Neural-network predictions for materials that may not exist.

a-HfSiO₄/Ir₃Ti interface | ML-r²SCAN (remark: a learned potential made the glass) | rigid work of separation: 1.47 J m-2
Ba₄La₃Ni₁₁P₈ [P4mm, #99] | ML-r²SCAN | plasma frequency ωp: 2.48 eV
Ti₆Ca₅ [C2/c, #15], (0 0 1)-oriented surface | ML-r²SCAN | meta-GGA (r2SCAN) adsorption energy for *F: -3.20 eV
junction between BiAl₀.₇₅Y₀.₂₅O₃ and Y₀.₅Bi₀.₅ScO₃, (001) orientation, at the in-plane lattice constant of PbHfO₃ | an ML model of a dielectric-dependent hybrid with spin–orbit coupling (remark: this method failed a lab check) | valence band offset ΔEv (positive if lower in the second layer): -0.13 eV
InGaAs₂(100) (P-4m2) [zincblende (110)]/BaSnO₃(100) (Pm-3m) junction | ML-r2SCAN+rVV10 with HSE06 band edges | valence band offset ΔEv (positive if lower in the substrate): 2.54 eV
P [Cmce, #64], dilute B_P | ML-r2SCAN+rVV10 | solution enthalpy referenced to the pure solute element: 0.88 eV
glassy aluminum zirconium yttrium oxide (Zr/(Al+Zr+Y) = 0.31, Y/(Al+Zr+Y) = 0.23) | ML-r2SCAN with HSE06's shift (remark: a learned potential made the glass; this method failed a lab check) | predicted Tauc-plot optical bandgap: 5.49 eV
Ti₃Ge(110) (I-4) on a Cu₂CdSiTe₄(110) (I-42m) substrate | ML-r2SCAN+rVV10 with HSE06 band edges (remark: this method failed a lab check) | n-type Schottky barrier: 0.55 eV
GaSb(110) (F-43m)/Co(0001) (P6₃/mmc) | ML-r2SCAN+rVV10 (remark: this method failed a lab check) | ideal work of separation: 2.10 J m-2
Ba₂Na₂Ni₄Ge₅ [Cmcm, #63] | ML-r2SCAN+rVV10 | E_form: -0.39 eV atom⁻¹
In0.75Al0.25P/InAs0.5625P0.4375 on InP(110) | ML-HSE06 with spin–orbit coupling (remark: this method failed a lab check) | conduction band offset ΔEc (positive if lower in the first layer): -0.44 eV
TmWO4Cl [P213], O migration by the interstitial mechanism, path: the easiest | ML-r2SCAN on a learned potential's paths | Em: 0.64 eV
a-HfO₂/SiSr interface | ML-r²SCAN (remark: a learned potential made the glass) | rigid work of separation: 2.22 J m-2
Hf2TaSi2 [P4/mbm] | ML-r²SCAN | predicted energy band gap: 0.00 eV
La₄MgSn₁₂ [Im-3m, #229] | ML-r²SCAN | predicted energy band gap: 0.00 eV
La2Y3Al4Ga3Ge6 [Pn-3] | ML-r²SCAN | rigidity modulus: 43.1 GPa
RhPb on 6H-SiC(0001) | ML-r2SCAN with HSE06 band edges (remark: this method failed a lab check) | n-type Schottky barrier: 1.09 eV
CuAg₂NbTe₄ [P-42c, #112] | ML-r²SCAN | E_form: -0.29 eV atom⁻¹
glassy MgSiSrON (28.5 at.% Mg, 13.3 at.% Si, 4.1 at.% Sr, 43.8 at.% O and 10.3 at.% N) | an ML model of a learned potential | ρ_mass: 3.07 g/cm³
amorphous Ga11In17Ag4Se68 | ML-r2SCAN with HSE06's shift (remark: a learned potential made the glass; this method failed a lab check) | predicted Tauc-plot optical bandgap: 1.20 eV
Y₃SbO₆ [Cmc2₁, #36], oxygen vacancy hopping, ion charge: -2, path: the easiest | ML-HSE06 on a learned potential's paths | Em: 0.75 eV
interface between ScGa₃ and ZnTe(110) | ML-r²SCAN | interface energy per unit area: 0.40 J m-2
La₅Ga₇BiAs₆P₄ [Pbam, #55] | ML-HSE | predicted energy band gap: 0.00 eV
amorphous As6Ge4Te83In7 | ML-r2SCAN+rVV10 (remark: a learned potential made the glass) | modulus of elasticity in tension: 20.3 GPa